# A fitted model's guesses for possibly hypothetical materials (not calculations)

At the ML-r2SCAN meta-GGA level, Pd5Be4Se (I4/mmm) shows an elastic shear modulus of 42.2 GPa.

At the ML-r2SCAN meta-GGA level, cubic ZnAg (No. 227) shows an elastic shear modulus of 25.3 GPa.

At the ML-r2SCAN meta-GGA level, Y3Rh2Ge (Cmcm) shows an elastic shear modulus of 30.2 GPa.

According to ML-r2SCAN meta-GGA, cubic HfTaCr4 (No. 216) has an elastic shear modulus of 91 GPa.